Output of a DFT surrogate (not simulated directly):

FeNi6Cu5 (P2/m, #10); ML-r²SCAN; estimated VBM–CBM gap: 0.00 eV
CsSnP (P63mc, #186); ML-r2SCAN+rVV10; shear modulus: 20.1 GPa
amorphous Hf49Zn20Li16La15 oxide; ML-r2SCAN+rVV10 (remark: a learned potential made the glass); density: 7.60 g/cm^3
amorphous Y68W22Zr10 oxide; ML-r2SCAN+rVV10 (remark: a learned potential made the glass); density: 5.78 g/cm^3